{"compound": "cubic ordered ZnTe₀.₁₂₅S₀.₈₇₅", "space_group": "F-43m", "system": "Zn diffusing interstitially, ion charge: 2, path: the easiest", "method": "ML-r2SCAN on a learned potential's paths", "E_mig [eV]": 0.57}
{"compound": "cubic ordered Al₀.₈₇₅Ga₀.₁₂₅P", "space_group": "F-43m", "system": "Al diffusing interstitially, ion charge: 3, path: the easiest", "method": "ML-r2SCAN+rVV10 on a learned potential's paths", "E_mig [eV]": 1.44}